Surrogate-model predictions

ML-DFT-HSE06 predicts that Li on Al's site next to Mg on Al's site in α-Al2O3 (R-3c) (remark: shallow levels aren't counted) has a transition level above valence band (0/-1) of 1.17 eV. surrogate DFT-HSE06 predicts that the (Sn_Hf + Li_Hf) complex in m-HfO₂ (remark: shallow levels aren't counted) has a transition level above valence band (+1/0) of 0.66 eV. surrogate DFT-HSE06 gives K on Ga's site next to Mn on Ga's site in wurtzite GaN (P63mc) (remark: shallow levels aren't counted) a transition level above valence band (0/-1) of 1.29 eV. estimated DFT-HSE06 predicts that Al on Si's site next to F on C's site in 4H-SiC (P63mc) (remark: shallow levels aren't counted) has a transition level above valence band (+2/0) of 1.56 eV.